Neural-network predictions for real and hypothetical materials (not calculations).

- non-crystalline HfSiAlOxNy (Hf:Si:Al = 81:11:8, O:N = 50:50): ML-r2SCAN with HSE06's shift (remark: a learned potential made the glass; this method failed a lab check) estimated Tauc gap 3.42 eV
- amorphous Si85Zr11Al4 oxide: ML-r2SCAN with HSE06's shift (remark: a learned potential made the glass; this method failed a lab check) estimated Tauc gap 6.12 eV
- amorphous In24Ge36Se22Te18: ML-r2SCAN with HSE06's shift (remark: a learned potential made the glass; this method failed a lab check) estimated Tauc gap 0.35 eV
- non-crystalline As₄₀Ge₃₃Se₂₇: ML-r2SCAN with HSE06's shift (remark: a learned potential made the glass; this method failed a lab check) estimated Tauc gap 0.78 eV
- non-crystalline Si₀.₆₆Y₀.₂Ca₀.₁₄O₁.₇₆: ML-r2SCAN with HSE06's shift (remark: a learned potential made the glass; this method failed a lab check) estimated Tauc gap 6.58 eV
- non-crystalline Ge₇P₄S₈₉: ML-r2SCAN with HSE06's shift (remark: a learned potential made the glass; this method failed a lab check) estimated Tauc gap 2.50 eV
- non-crystalline SiAlCaOxNy (Si:Al:Ca = 75:20:5, O:N = 58:42): ML-r2SCAN with HSE06's shift (remark: a learned potential made the glass; this method failed a lab check) estimated Tauc gap 5.34 eV
- non-crystalline As₁₃Sb₅Te₈₂: ML-r2SCAN with HSE06's shift (remark: a learned potential made the glass; this method failed a lab check) estimated Tauc gap 0.53 eV
- amorphous Sn85Si15 oxide: ML-r2SCAN with HSE06's shift (remark: a learned potential made the glass; this method failed a lab check) estimated Tauc gap 2.49 eV
- non-crystalline B₅Ge₈Se₈₃Te₄: ML-r2SCAN with HSE06's shift (remark: a learned potential made the glass; this method failed a lab check) estimated Tauc gap 1.48 eV
- non-crystalline SiBOxNy (Si:B = 60:40, O:N = 61:39): ML-r2SCAN with HSE06's shift (remark: a learned potential made the glass; this method failed a lab check) estimated Tauc gap 5.27 eV
- amorphous Al46Zr34Nb11Ti9 oxynitride with 45% N: ML-r2SCAN with HSE06's shift (remark: a learned potential made the glass; this method failed a lab check) estimated Tauc gap 3.27 eV
- non-crystalline Hf₀.₅₈Nb₀.₁₆Si₀.₁₅Al₀.₁₁O₂.₀₂₅: ML-r2SCAN with HSE06's shift (remark: a learned potential made the glass; this method failed a lab check) estimated Tauc gap 4.49 eV
- non-crystalline Sn₀.₃₆In₀.₂₄W₀.₂₄Zr₀.₁₆O₂.₁₂: ML-r2SCAN with HSE06's shift (remark: a learned potential made the glass; this method failed a lab check) estimated Tauc gap 3.73 eV
- non-crystalline AlPSiOxNy (Al:P:Si = 79:11:10, O:N = 88:12): ML-r2SCAN with HSE06's shift (remark: a learned potential made the glass; this method failed a lab check) estimated Tauc gap 5.58 eV
- non-crystalline Ta₀.₇₁Ga₀.₁₅La₀.₁₄O₂.₂₁: ML-r2SCAN with HSE06's shift (remark: a learned potential made the glass; this method failed a lab check) estimated Tauc gap 4.81 eV